Estimated by a model fitted to DFT

{"compound": "α-Al2O3", "system": "complex of a Ge atom occupying an Al site and S in place of one O atom", "method": "ML-estimated HSE06", "remark": "shallow levels aren't counted", "ε(+3/+1) above the valence band maximum [eV]": 1.04}
{"compound": "wurtzite GaN", "system": "one Ti atom in place of a host Ga atom in the first coordination shell of an interstitial Li atom", "method": "ML-estimated HSE06", "remark": "shallow levels aren't counted", "ε(+2/+1) − E_V [eV]": 2.32}